# Values estimated by a neural network for possibly hypothetical materials (not first-principles results)

ML-DFT-r2SCAN gives La3In2Al3O12 [Ia-3d] an ε∞ (r2SCAN) of 3.73.

ML-DFT-HSE06 gives Ca2AlTaO6 [P21/c] an optical dielectric constant of 3.81.

ML-DFT-r2SCAN gives Ac2Zn6ReSn9O29 [R-3] an ε∞ (r2SCAN) of 4.49.

ML-DFT-r2SCAN gives TlIn3S3 [P1] an ε∞ (r2SCAN) of 8.8.

ML-r2SCAN0 gives Tl2U3HfO12 [I4/m] an optical dielectric constant of 4.15.

ML-DFT-HSE06 gives CaEuP2O7 [P-1] an optical dielectric constant of 2.73.

ML-DFT-HSE06 predicts that Hf2TiGeO8 [I-42m] has an optical dielectric constant of 4.58.

ML-DFT-r2SCAN gives ordered K0.5Rb1.5O [C2/m] an optical dielectric constant of 3.10.

ML-HSE06, on the structure from r2SCAN gives NdVO4 [I41/amd] a high-frequency dielectric constant (HSE06) of 3.69.

ML-DFT-HSE06 gives NiCaO2 [R-3m] an optical dielectric constant of 4.03.

ML-DFT-HSE06 predicts that Al2SiO5 [R32] has an optical dielectric constant of 2.78.

ML-DFT-HSE06 predicts that Sr2Bi2O2Se3 [C2/m] has an optical dielectric constant of 8.2.

ML-DFT-r2SCAN predicts that Zn3InAlN4 [Pccn] has an optical dielectric constant of 6.90.

ML-r2SCAN and r2SCAN+rVV10 gives CaSrAuP [F-43m] an optical dielectric constant of 22.4.

ML-DFT-HSE06 gives VC6H8O4·2H2O [P-1] an optical dielectric constant of 2.56.

ML-r2SCAN and r2SCAN+rVV10 predicts that ordered W0.75Mo0.25S2 [P-6m2] has an optical dielectric constant of 10.9.

ML-r2SCAN+U and PBEsol+U predicts that ScCr3O8 [C2/m] has an optical dielectric constant of 6.06.

ML-HSE06, on the structure from r2SCAN gives Ba3Ta2Ni2O12 [P6_3/mmc] a high-frequency dielectric constant (HSE06) of 5.29.

ML-DFT-r2SCAN gives Sc4V2O11 [Cm] an optical dielectric constant of 4.68.

ML-DFT-r2SCAN predicts that reznitskyite (CaMgVO4F) has an optical dielectric constant of 3.16.

ML-DFT-r2SCAN predicts that tricadmium silicate [R3m] has an ε∞ (r2SCAN) of 4.12.

ML-r2SCAN and HSE06 gives SrCa2F6 [I4/mmm] an optical dielectric constant of 2.11.

ML-DFT-r2SCAN predicts that In2(CN2)3 [C2/m] has an ε∞ (r2SCAN) of 4.42.

ML-r2SCAN+U and HSE06 predicts that Ca2Sc3AlO8 [Cm] has an optical dielectric constant of 3.54.